## cubic ScNbNiFe (F-43m)
ML-DFT-r2SCAN results
interband part of Im ε(ω) at a photon energy of 1.25 eV: 31.7

## monoclinic Li4CdGa6Ge2S16 (Cc), sulfur vacancy, at the chemical potential limit most favorable to the defect
ML-r2SCAN+rVV10 with HSE06 band edges results
remark: further charges may be stable
defect formation energy of the +2 charge state for E_F at the valence band edge: -0.96 eV